Estimated by a model fitted to DFT

* monoclinic Pd<sub>5</sub>B<sub>2</sub>(100) grown on cubic LaPt<sub>2</sub>(111): ML-estimated r²SCAN+rVV10 work of separation 3.45 J/m²
* W(100) (Im-3m) grown on rhombohedral Ti<sub>2</sub>O<sub>3</sub>(11-20): ML-estimated r²SCAN+rVV10 work of separation 3.27 J/m²
* cubic Mo(110) grown on cubic Ca<sub>3</sub>PN(110): ML-estimated r²SCAN+rVV10 (remark: this method failed a lab check: work of separation) work of separation 1.06 J/m²
* Cc Ga2Se3(010) on P42/mnm MgF2(100): ML-estimated r²SCAN+rVV10 work of separation 0.23 J/m²